Estimates, from a fitted model

Columns: ML-estimated electronic dielectric constant; ML-estimated incompressibility [GPa]; ML-estimated atomic volume [Å³ per atom]; ML-estimated static dielectric constant
BSe3Tb (Pna21): 6.9, 57, 22.1, 13.9
rubidium tin sulfide (Rb2SnS3): 3.70, 17.9, 32.1, 7.7
aluminum indium nitride (Al0.71In0.29N): 4.66, 179, 11.69, 9.9
bismuth monochloride: 7.7, 20.1, 30.7, 21.1
SmV0.2Sb0.8O4: 3.92, 151, 13.35, 14.7
Y0.64Al0.091In0.039Ga0.23N: 6.1, 145, 13.98, 19.9
Yb0.5Sm0.5H3CN3: 3.83, 54, 10.44, 10.0
La2Pt2O7: 6.0, 175, 13.21, 14.5
yttrium titanium chloride (YTiCl3): 4.76, 28.2, 24.2, 8.5
Ba5 F27 P3 Ru2: 2.05, 34.8, 15.03, 6.3
lanthanum vanadium bismuth oxide (La0.9VBi0.1O4): 4.26, 108, 14.11, 15.8
As1 Ga1 Se2 Te1: 9.9, 26.1, 27.4, 17.9
rubidium cadmium chloride (Rb5CdCl7): 2.45, 16.6, 32.5, 5.7
Bi1 O6 Rh3: 9.3, 192, 11.58, 17.7
Cs3Au2Se2Cl17: 3.50, 10.5, 29.6, 5.6
iron arsenide (FeAs3): 25.1, 116, 16.82, 32.0
barium magnesium lithium antimonide (BaMg0.15Li0.85Sb): 9.4, 32.0, 31.2, 19.1
N1 O4 Pr1: 3.21, 75, 12.93, 9.3
Al2CuS4: 6.7, 87, 17.81, 10.5
potassium silver telluride (KAgTe): 6.3, 25.7, 30.5, 10.5
P1 Sb1: 23.7, 42.0, 23.9, 34.1
K3NbSe4: 4.22, 17.1, 32.5, 8.4
iron bismuth selenide (FeBi2Se4): 14.5, 34.8, 25.9, 38.3
cadmium silicide (Cd2Si): 17.5, 63, 21.9, 22.8
Rb2Fe2W3O12: 3.52, 45.0, 16.29, 9.2
barium neodymium cobalt oxide (BaNdCoO4): 4.85, 118, 14.08, 19.8
BaAl2P4O14: 2.63, 69, 12.29, 6.7
potassium aluminum selenide (KAlSe2): 4.08, 21.9, 28.3, 7.9
Ge0.05Si0.95O2: 2.36, 43.5, 12.86, 4.63
Ge1 O3 Y1: 3.62, 135, 13.94, 10.5
Ba1 Ca2 Co2 Ga6 O15: 3.41, 115, 12.80, 11.6
GdFeS3: 10.1, 81, 19.33, 22.3